Machine-learning estimates for possibly hypothetical materials (not first-principles results):

ML-r2SCAN run on Co6Ga19 [C2/m, No. 12] finished: formation energy = -0.1 eV/atom
ML-r2SCAN run on Zr14Al2Ga24Ni7Pt [R-3m] finished: shear modulus = 84 GPa
ML-r2SCAN+U run on Cu5FeGa2Rh4O13 [P-6m2, No. 187], T = 300 K finished: isotopically pure lattice thermal conductivity = 30 W/(m K)
ML-HSE06 run on Cu3SnO5 [P1], (120) surface, from the bulk band edges finished: ionization energy = 6.7 eV